Zn4Si2PbSO12 (I4/mmm) by ML-DFT-r2SCAN => hole polaron binding 296 meV
RbGaF3 (P4/nmm) by ML-DFT-r2SCAN => hole polaron binding 293 meV
Sr2Nd4S6O9 (P2_1) by ML-DFT-r2SCAN => hole polaron binding 183 meV
Ag2CdSnS4 (I-42m) by ML-r²SCAN+rVV10 and r²SCAN => hole polaron binding 22.7 meV
LaLuO3 (P63cm) by ML-DFT-r2SCAN => hole polaron binding 300 meV
Sr4GeAs4 (P4_2/nmc) by ML-r²SCAN+rVV10 and r²SCAN => hole polaron binding 27.6 meV
Li2CdSnS4 (Pc) by ML-r²SCAN+rVV10 and r²SCAN => hole polaron binding 71 meV
Sr3In4Ga2As6 (P2/m) by ML-DFT-r2SCAN => hole polaron binding 11.0 meV
CsLaZnTe3 (Cmcm) by ML-r²SCAN+rVV10 and r²SCAN => hole polaron binding 34 meV
Sr2SiSe4 (P2_1/m) by ML-r²SCAN+rVV10 and r²SCAN => hole polaron binding 59 meV
BaGdSnH (P3m1) by ML-DFT-r2SCAN => hole polaron binding 15.3 meV
PbZn2O4 (Imma) by ML-DFT-r2SCAN => hole polaron binding 164 meV
Cs7Y3Zn9Te17 (P-1) by ML-r²SCAN+rVV10 and r²SCAN => hole polaron binding 35 meV
SrY2Si2S9 (Cc) by ML-r²SCAN+rVV10 and r²SCAN => hole polaron binding 96 meV
SrYMgCuSe4 (P1) by ML-DFT-r2SCAN => hole polaron binding 52 meV
Ca3Zr2SnO9 (I4_1/amd) by ML-DFT-r2SCAN => hole polaron binding 282 meV
BaLaO2F (P4/mmm) by ML-DFT-r2SCAN => hole polaron binding 258 meV
BiAg3S3 (R-3) by ML-DFT-r2SCAN => hole polaron binding 36 meV
Ca3Cd3Te2O12 (R-3) by ML-DFT-r2SCAN => hole polaron binding 323 meV
Na6LiTa3Nb4O21 (P21/c) by ML-DFT-r2SCAN => hole polaron binding 426 meV
ThZn6Si5O18 (Ia-3d) by ML-DFT-r2SCAN => hole polaron binding 347 meV
MgZn2S3 (P2_1/m) by ML-DFT-r2SCAN => hole polaron binding 79 meV
Sr3B3N5 (P-1) by ML-DFT-r2SCAN => hole polaron binding 235 meV
BeHgSeTe (P3m1) by ML-DFT-r2SCAN => hole polaron binding 16.4 meV
ZrGeTe3S (P-1) by ML-r²SCAN+rVV10 and r²SCAN => hole polaron binding 9.2 meV
BaLaPSe (R3m) by ML-r²SCAN+rVV10 and r²SCAN => hole polaron binding 47 meV
CsBeVS3 (Pnma) by ML-r²SCAN+rVV10 and r²SCAN => hole polaron binding 70 meV
Li3ZnGe2P3 (P-1) by ML-DFT-r2SCAN => hole polaron binding 21.7 meV
Ag4GeTe3 (Cc) by ML-DFT-r2SCAN => hole polaron binding 7.3 meV
Zn7CdBHO10 (P3m1) by ML-DFT-r2SCAN => hole polaron binding 254 meV
SrSn2O5 (P-1) by ML-DFT-r2SCAN => hole polaron binding 344 meV
BaMg2Bi4Se4S5 (P-1) by ML-r²SCAN+rVV10 and r²SCAN => hole polaron binding 42 meV